Within ML-r2SCAN, amorphous Sn71Ge15Al14 oxide (remark: a learned potential made the glass) is found to have a static dielectric constant of 13.
Within ML-HSE06 with spin–orbit coupling, the Zn$_{0.125}$Cd$_{0.875}$S$_{0.1875}$Se$_{0.5}$Te$_{0.3125}$/In$_{0.1875}$Al$_{0.125}$Ga$_{0.6875}$Sb heterojunction on a (001) In$_{0.75}$Al$_{0.25}$As substrate (remark: this method failed a lab check) is found to have an electron barrier from the first layer into the second of 0.7 eV.